Output of a DFT surrogate (not simulated directly):

[ML-HSE06 hybrid DFT] Tl2Pb2S3 [C2/c]: estimated direct gap E_g^dir = 1.47 eV
[ML-HSE06 hybrid DFT] Mg3CrN4 [I-42m]: estimated direct gap E_g^dir = 2.88 eV
[ML-r2SCAN meta-GGA] Al10O9N4 [P-6]: estimated direct gap E_g^dir = 4.08 eV
[ML-r2SCANh] La8PdV6CrO32 [P1]: estimated direct gap E_g^dir = 2.56 eV
[ML-HSE06 hybrid DFT] Cs2TlInF6 [Fm-3m]: estimated direct gap E_g^dir = 5.84 eV
[ML-r2SCAN+U] spinel magnesium cobaltite: estimated direct gap E_g^dir = 2.68 eV
[ML-HSE06 hybrid DFT] Cs3Tl3B10O2 [Cmcm]: estimated direct gap E_g^dir = 1.01 eV
[ML-HSE06 hybrid DFT] KYZn2S13 [C2]: estimated direct gap E_g^dir = 2.99 eV